Surrogate-model predictions

{"compound": "cubic LiZn (111)/tetragonal Cu2ZnGeS4 (001) interface", "method": "estimated r2SCAN+rVV10", "remark": "this method failed a lab check: work of separation", "W_sep [J/m2]": 1.5}
{"compound": "tetragonal NbAs (103)/monoclinic AlWO4 (20-1) interface", "method": "estimated r2SCAN+rVV10", "remark": "this method failed a lab check: work of separation", "W_sep [J/m2]": 0.6}
{"compound": "cubic Si (110)/orthorhombic Bi2SiO5 (100) interface", "method": "estimated r2SCAN+rVV10", "W_sep [J/m2]": 2.2}
{"compound": "P63/mmc Ti2GaN(0001) on P6322 BaAl2O4(10-10)", "method": "estimated r2SCAN+rVV10", "remark": "this method failed a lab check: work of separation", "W_sep [J/m2]": 2.3}